Crystal  Space group  Case  Theory  Remark  Result
Cu₂CdSiTe₂Se₂  Fmm2  substitutional Ti impurity at the Si site (TiSi), under the most favorable growth conditions for the defect  ML-r2SCAN+rVV10 with HSE06 band edges  further charges may be stable  defect formation enthalpy with the Fermi energy at midgap 0.84 eV
ML GeSe contacted by Bi(0001)  -  -  ML-r2SCAN+rVV10 with HSE06 band edges  this method failed a lab check  φ_Bn 0.96 eV
K3Sn4Se8  C2/m  -  ML-r2SCAN+rVV10  -  plasma energy 1.83 eV
amorphous Mo31B54Co11W4  -  -  ML-r2SCAN  a learned potential made the glass  E_form -0.10 eV atom⁻¹
Mg₂BiRhSe₅  P3̄m1  -  ML-r2SCAN+rVV10  -  ΔE_f -0.85 eV atom⁻¹
Al₀.₂₅Ga₀.₇₅P/In₀.₅Al₀.₂₅Ga₀.₂₅As grown on InP(001)  -  -  ML-HSE06+SOC  this method failed a lab check  conduction-band edge of the second layer above that of the first layer -0.12 eV
non-crystalline B₂O₃-GeO₂-HfO₂ (molar ratio 37.9:31.7:30.3)  -  -  ML-r2SCAN+rVV10  a learned potential made the glass  E_form -2.59 eV atom⁻¹
La₀.₅Bi₀.₅GaO₃/KTa₀.₅Sb₀.₅O₃ grown on LaAl₀.₂₅Y₀.₇₅O₃(001)  -  -  an ML model of a dielectric-dependent hybrid+SOC  this method failed a lab check  valence-band edge of the first layer above that of the second layer 0.78 eV
RbSr₃SbO₆  R3̄c  (101̄1) facet, from the bulk band edges  ML-r2SCAN  -  ionization potential (IP) 3.97 eV
thortveitite-structured Y₂Si₂O₇(111)–Os(0001) interface  -  -  ML-r2SCAN+rVV10 with HSE06 band edges  -  φ_Bn 2.67 eV
Sc₂Ni₉Sn  P4/mmm  (001) facet  ML-RPBE  -  carbon adsorption energy calculated with the RPBE functional 1.10 eV
β-Al0.75In0.5Ga0.75O3/β-Ga2O3 on β-Al1.5In0.25Ga0.25O3(001)  -  -  an ML model of a dielectric-dependent hybrid+SOC  this method failed a lab check  valence-band edge of the first layer above that of the second layer 0.18 eV